Approximate values from a learned model for known or invented materials:

Calculations on V2Ag3Mn (space group P4/mmm) with ML-r2SCAN yield a ħω_p of 3.9 eV.
With ML-r2SCAN+rVV10, we obtain for bilayer GeAs2S6 (remark: this method failed a lab check) an interlayer separation energy of 0.26 J m-2.
Calculations on Cu(001) in contact with MoC(10−10) with ML-r2SCAN+rVV10 (remark: this method failed a lab check) yield a work of separation (WoS) of 3.7 J m-2.
Calculations on the InGaAs2(001)–Nb3Sb interface with ML-r2SCAN yield a specific interfacial energy of 0.6 J m-2.
Calculations on Pm-3m RuAl(110) on I4/mcm Ba3SiO5(112), fit 2 with ML-r2SCAN+rVV10 (remark: this method failed a lab check) yield a work of interfacial separation of 0.8 J m-2.
Calculations on HfGe2 on GaN(10-10) with ML-r2SCAN with HSE06 band edges (remark: this method failed a lab check) yield a φBn of 0.6 eV.
With ML-r2SCAN, we obtain for Co3Pt2 (space group C2/c) a predicted Eg of 0.0 eV.
With ML-HSE06, we obtain for amorphous La0.46Si0.46Y0.08O1.093N0.425 (remark: a learned potential made the glass) a predicted bandgap with tail states of 4.2 eV.
With ML-r2SCAN+rVV10, we obtain for In2GeSe4 (space group C2/m) a ħω_p of 0.5 eV.
Calculations on P-3m1 CaZn2As2(10-11) on Cmcm Ta3N5(110) with ML-r2SCAN+rVV10 with HSE06 band edges yield a valence-band offset (CaZn2As2 minus Ta3N5) of 2.0 eV.
With ML-r2SCAN+U, we obtain for BaCo2Sn2O7 (space group C2/m) (T = 300 K) a phonon thermal conductivity of the isotopically pure crystal of 4 W/(m K).
With ML-r2SCAN on a learned potential's paths, we obtain for F migration by the interstitial mechanism in CaTiF6 (space group C2/m) (charge: -1, path: the easiest) a migration barrier of 0.3 eV.
Calculations on Sn2LaGaTe5 (space group P-1) with ML-HSE06 yield a predicted Eg of 1.0 eV.
With ML-r2SCAN, we obtain for the c-BN(110)–LaH2 interface a specific interfacial energy of 2.7 J m-2.
Calculations on monolayer ZrSe3 on ZrSiSe with ML-r2SCAN+rVV10 yield an unrelaxed work of separation W_sep of 0.3 J m-2.
With ML-HSE06 with spin–orbit coupling, we obtain for the InAs/Cd0.9375Mg0.0625S0.3125Se0.6875 interface, coherently strained to (001)-oriented Ga0.75Al0.25P (remark: this method failed a lab check) a conduction-band offset (Cd0.9375Mg0.0625S0.3125Se0.6875 minus InAs) of 0.1 eV.
Calculations on InAlAs2 covered by amorphous Nb2O5 with ML-r2SCAN with hybrid band edges (remark: a learned potential made the glass; this method failed a lab check) yield a conduction-band offset (Nb2O5 minus InAlAs2) of 0.3 eV.
Calculations on amorphous Si0.8Mg0.2O1.8 on monolayer MoTe2 with ML-r2SCAN with hybrid band edges (remark: a learned potential made the glass; this method failed a lab check) yield a conduction-band offset (Si0.8Mg0.2O1.8 minus MoTe2) of 2.2 eV.
With ML-r2SCAN, we obtain for AuIn2 on Ga2AsSb(110) a specific interfacial energy of 0.6 J m-2.
Calculations on GaP0.5Sb0.5/In0.4375Al0.25Ga0.3125P on GaAs(001) with ML-HSE06 with spin–orbit coupling (remark: this method failed a lab check) yield a valence-band offset (GaP0.5Sb0.5 minus In0.4375Al0.25Ga0.3125P) of 1.0 eV.
With ML-r2SCAN, we obtain for CsPr2Te2I3 (space group Cmcm) (remark: 4f levels left out) a predicted Eg of 1.8 eV.
Calculations on a (0001)-oriented FeVTe2 surface (space group P-3m1) with ML-r2SCAN yield a work function φ of 4.6 eV.
With ML-r2SCAN with HSE06 band edges, we obtain for the c-BN(110)–YPt3 interface (remark: this method failed a lab check) a φBn of 2.6 eV.
With ML-r2SCAN, we obtain for amorphous (SnO2)0.57(ZnO)0.34(GeO2)0.09 (remark: a learned potential made the glass) an εs of 14.